Estimates, from a fitted model

compound | ML-estimated Debye θ [kelvin]
IrPY = 285
Sb2Co3Te2 = 277
Au₂MgTi₅ = 313
MnTi (Im3̄m) = 434
FePt0.91Ni0.09 = 315
O₅Pr₂SrZn (Pnma) = 395
La0.22Ho0.78 = 168
Sr(Sn3Ru)4 = 253
MoRuSi = 489
AlDyNi = 292
TiSn2Ni2 (P42/mnm) = 316
Y₀.₉Tm₀.₁GeAu = 283
NdNi₂Sb₂ = 267
Ba₂CuMoO₆ = 360
Sr10Ge9P6Pb2O14 = 301
Fe₁₁Nb = 438
BaSi₃ = 337
FeZrNb = 317
ClGeNb (Pnma) = 318
CoGa₂Os = 380
RhCr2 = 441
Tm2Ni7Si4 = 421
F₄NiSn = 299
Ba₀.₈₅Ir₄P₁₁.₀₄As₀.₉₆ (Im3̄) = 401